A fitted model's guesses:

Mg$_6$Ge$_5$N (R$\bar{3}$c, No. 167) by ML-r2SCAN meta-GGA -> bulk modulus 65 GPa
Ba$_7$BiNb$_4$Al$_4$O$_{24}$ (P1, No. 1) by ML-HSE06 hybrid DFT -> predicted band-gap energy 1.17 eV
amorphous Si$_{21.3}$B$_{12}$Na$_{4.1}$O$_{62.6}$ by ML-r2SCAN with HSE06's shift (remark: a learned potential made the glass; this method failed a lab check) -> predicted Tauc bandgap E$_g$ 7.47 eV
amorphous As$_3$Se$_2$ by ML-HSE06 hybrid DFT (remark: a learned potential made the glass) -> predicted band gap excluding tail states 1.96 eV